Task: estimate the ML-r²SCAN result for the (102) surface of HfTi7Mn4Os4 (P4/mmm).
Answer: work function φ 4.08 eV

Q: What does ML-r²SCAN+rVV10 give for Ba2MoO4 (No. 139)?
A: The predicted bandgap energy is 0.00 eV.

Task: estimate the ML-HSE result for Sr5Sn2 (No. 66).
Answer: predicted bandgap energy 0.00 eV

Q: What does ML-r²SCAN give for the (210) facet of Rb4CdOF4 (No. 129)?
A: The E_vac − E_VBM is 2.69 eV.

Task: estimate the ML-r²SCAN result for a-SiO2/(Tc,Y)Ox/a-HfO2 (Tc:Y = 75:25 in the interlayer) (remark: a learned potential made the glass; this method failed a lab check; the HfO2 is largely crystalline).
Answer: threshold voltage shift -0.247 V

Q: What does ML-HSE06+D3 give for KHg2GaTe4 (No. 121)?
A: The formation energy is -0.45 eV atom⁻¹.

Task: estimate the ML-r²SCAN result for CaCu2Ga3 (No. 63).
Answer: electrical resistivity at 300 K 22.6 uOhm cm

Task: estimate the ML-r²SCAN with hybrid band edges result for amorphous Gd0.7Si0.3O1.65 on monolayer MoTe2 (remark: a learned potential made the glass; this method failed a lab check).
Answer: electron injection barrier 2.73 eV